Calculated results with some random noise added

| formula | symmetry | system | theory | remark | result |
|---|---|---|---|---|---|
| alpha-Al2O3 | R-3c | C on O's site next to a vacancy of O | approximate HSE06 | C_O–v_O(+4) may not be converged | transition level above valence band (+4/+2) 2.2 eV |
| zinc-blende InP | F-43m | Mg on In's site next to Zn on In's site | approximate HSE06 | - | binding energy (positive if they attract) (Mg_In(-1) + Zn_In(-1) → Mg_In–Zn_In(-2)) -0.45 eV |
| hexagonal La₂O₃ | - | vacancy–Hf complex (VO–HfLa) | approximate HSE06 | a level of v_O(-1) may be missing | binding energy (positive if they attract) (Hf_La(-1) + v_O(-1) → Hf_La–v_O(-2)) 0.47 eV |
| monoclinic ZrO2 | P21/c | N on O's site next to Y on Zr's site | approximate HSE06 | - | binding energy (positive if they attract) (N_O(+4) + Y_Zr(-1) → N_O–Y_Zr(+3)) 1.43 eV |
| garnet Y₃Al₅O₁₂ | - | migration of the N_O–Va_O pair, singly negative | approximate r2SCAN | At the highest saddle the closed shell isn't the lowest electronic state | migration barrier (along [1 -1 -1]) 3.43 eV |
| h-BN | P63/mmc | Be on B's site next to a vacancy of B | approximate HSE06 | Be_B–v_B(0) can rearrange into a lower defect; Be_B–v_B(0) has rearranged away from the named sites; Be_B–v_B can rearrange into a lower defect | transition level above valence band (0/-1) 1.69 eV |
| sinoite (Si₂N₂O) | - | vacancy–Al complex (VN–AlSi) | approximate HSE06 | Al_Si–v_N can rearrange into a lower defect; v_N(0) can rearrange into a lower defect; v_N can rearrange into a lower defect | binding energy (positive if they attract) (Al_Si(-1) + v_N(0) → Al_Si–v_N(-1)) 0.16 eV |
| alpha-quartz SiO2 | P3221 | As on Si's site next to S on O's site | approximate HSE06 | - | binding energy (positive if they attract) (Fermi level at the conduction band's bottom) 1.11 eV |
| monoclinic HfO2 | P21/c | Ti on Hf's site next to a vacancy of Hf | approximate HSE06 | the host may rearrange around Ti_Hf–v_Hf(-2); Ti_Hf–v_Hf(-4) may not be converged; Ti_Hf–v_Hf can rearrange into a lower defect | transition level above valence band (-2/-4) 1.93 eV |
| As1 Ga1 | - | vacancy–O complex (VAs–OAs) | approximate HSE06 | the host may rearrange around O_As–v_As(+2); the host may rearrange around O_As–v_As(0); O_As–v_As can rearrange into a lower defect | transition level above valence band (+2/0) 0.65 eV |
| wurtzite AlN | P63mc | Hf on Al's site next to a vacancy of N | approximate HSE06 | - | binding energy (positive if they attract) (Hf_Al(+1) + v_N(+2) → Hf_Al–v_N(+3)) -0.3 eV |
| LaAlO3 | R-3c | Cu migration by the interstitial mechanism, rhombohedral, charge +2, unpaired electrons: 1 | approximate r2SCAN | - | migration barrier (in all three dimensions) 1.8 eV |